zircon-type ZrSiO₄, substitutional Ni on the Zr site, Δμ at the growth limit of lowest defect ΔH_f / ML-r2SCAN with HSE06 band edges (remark: further charges may be stable) / formation energy (E_F = E_g/2): 1.57 eV
La₂O₃ (P-3m1), H in an interstitial position / an ML model of the study of a defect (r2SCAN, against HSE06's band edges) (remark: further charges may be stable) / energy of formation of the defect with the Fermi energy at the gap centre, in the growth limit that favours it: 1.00 eV
Sc₂Bi₂S₆ (P2₁/c), substitutional Br on the S site, Δμ at the growth limit of lowest defect ΔH_f / ML-r2SCAN+rVV10 with HSE06 band edges (remark: further charges may be stable) / formation energy (E_F = E_g/2): 0.27 eV
PbZr₂O₆ (Pbcn), H in an interstitial position, Δμ at the growth limit of lowest defect ΔH_f / ML-r2SCAN with HSE06 band edges (remark: further charges may be stable) / formation energy (E_F = E_g/2): -0.10 eV